Estimates, from a fitted model

Columns: ML-estimated Debye temperature Θ_D [kelvin]; ML-estimated elastic modulus [gigapascals]
BaYb2N2 | 250 90
GeNi2Si2 (Cc) | 430 170
LaAlGe3 (P63/mmc) | 260 90
Yb4Co7Sb6 | 260 120
TlAl2 | 180 42
Co3Bi2Se2 | 200 80
PdZnVGe | 320 150
Nb4V1.88As0.12Pd5 | 330 210
Cs2Pd3Se4 | 130 20
EuRu2B2 | 340 180
Mn7Ge | 420 180
Ca2MnMoO6 | 500 160
CrSiO4 | 660 200
Ca2SiGe6 | 320 90
PO (phosphorus monoxide) | 300 27
CaSiPd | 280 77